{"compound": "amorphous Si42La42Au16 oxide", "method": "ML-r2SCAN+rVV10", "remark": "a learned potential made the glass", "density (d) [g/cm^3]": 5.26}